Task: estimate the ML-r2SCAN meta-GGA result for TbZnTl [P6_3/mmc, hexagonal].
Answer: interband ε2 (1.5 eV) 23

Task: estimate the ML-r2SCAN+rVV10 result for Y4Sc4InIrS6 [Cmmm, orthorhombic].
Answer: interband ε2 (1.5 eV) 13

Task: estimate the ML-r2SCAN meta-GGA result for Sr6AuIn2O [Fm-3m, cubic].
Answer: interband ε2 (1.5 eV) 13

Task: estimate the ML-r2SCAN meta-GGA result for Mg3Bi4Al2 [C2/m, monoclinic].
Answer: interband ε2 (1.5 eV) 14

Task: estimate the ML-r2SCAN meta-GGA result for Sc2BiSb2 [P4/mbm, tetragonal].
Answer: interband ε2 (1.5 eV) 24

Task: estimate the ML-r2SCAN meta-GGA result for Sr2NbIn [I4/mmm, tetragonal].
Answer: interband ε2 (1.5 eV) 19

Q: What does ML-r2SCAN meta-GGA give for TiPd2Bi [P4/mmm, tetragonal]?
A: The interband ε2 (1.5 eV) is 27.

Task: estimate the ML-r2SCAN meta-GGA result for CaYSb10 [Pmmm].
Answer: interband ε2 (1.5 eV) 38

Task: estimate the ML-r2SCAN meta-GGA result for CaMg2Ni [Cmcm, orthorhombic].
Answer: interband ε2 (1.5 eV) 17

Task: estimate the ML-r2SCAN meta-GGA result for MgNi5B2C [P-1].
Answer: interband ε2 (1.5 eV) 23

Q: What does ML-r2SCAN meta-GGA give for Zn9Ni3Sn4Pd8 [P1, triclinic]?
A: The interband ε2 (1.5 eV) is 20.

Task: estimate the ML-r2SCAN meta-GGA result for CaPd4Zn2Bi [R-3m, rhombohedral].
Answer: interband ε2 (1.5 eV) 18

Task: estimate the ML-r2SCAN meta-GGA result for TaMn2N4 [Immm, orthorhombic].
Answer: interband ε2 (1.5 eV) 12

Q: What does ML-r2SCAN meta-GGA give for Ta4CrP [I422, tetragonal]?
A: The interband ε2 (1.5 eV) is 33.

Task: estimate the ML-r2SCAN meta-GGA result for PtCu2Al6 [Immm, orthorhombic].
Answer: interband ε2 (1.5 eV) 3.5

Q: What does ML-r2SCAN meta-GGA give for V2FeZn [Immm, orthorhombic]?
A: The interband ε2 (1.5 eV) is 28.